# A fitted model's guesses for known or invented materials (not simulated directly)

We ran ML-HSE06 hybrid DFT on PdMo3Rb2O4F14 (Cmcm) and found that its predicted electronic band gap is 3.45 eV.

When Sc5CS4 (I4/mmm) is calculated with ML-r²SCAN+rVV10, the B0 is 113 GPa.